ML estimates for possibly hypothetical materials (not simulated directly)

compound & theory & remark & estimated Tauc gap [eV] \\
\hline
non-crystalline Si–Al–Y–O–N (22.8 at.% Si, 11.6 at.% Al, 3 at.% Y, 53.3 at.% O and 9.4 at.% N) & ML-r2SCAN with HSE06's shift & a learned potential made the glass; this method failed a lab check & 5.7 \\